Rough figures, taken from calculations and perturbed at random

{"formula": "HfO2", "sg": "Pca21", "case": "V_O vacancy beside lanthanum in place of one hafnium atom", "xc": "approximate HSE06", "binding energy (positive if they attract) (La_Hf(-1) + v_O(+1) → La_Hf–v_O(0)) [eV]": 0.82}